A fitted model's guesses for possibly hypothetical materials (not calculations):

ML-r2SCAN+rVV10 with HSE06 band edges predicts that a Ge3N4(10-10)/CdP2(100) stack, lattice match 2 has a valence offset (film less substrate) of -0.91 eV.